Estimates, from a fitted model

ML-estimated fusion temperature [K]:
Dy3Al5: 1612
KCeGeS4: 1360
P2Rh3Te2 (space group C2/m, #12): 1311
Yb2O: 1711
Ti2Ge3Cu6S13: 1135
K3LaCl6: 939
WO2Cl2 (space group Cc, #9): 720
Y2Al3: 1551
Rb2MgSi5O12: 1436
Y4N2S3 (space group Pnnm): 1990
Ni0.1Mn0.9: 1417
Fe5N2: 1310
Pb3Mn2Si18 (space group Fd-3m, #227): 1059
TlPbBr3: 609
Mn2CuAl3: 1294
Zr3Pt: 1848